# Properties predicted by machine learning for materials that may not exist (not first-principles results)

formula & symmetry & theory & total DOS at the Fermi energy calculated with SOC [per eV per atom] \\
\hline
PtAuTe4 & C2/m & ML-r2SCAN+rVV10 & 0.397 \\
PuAl$_2$Si$_2$ & I4/mmm & ML-DFT-r2SCAN & 0.515 \\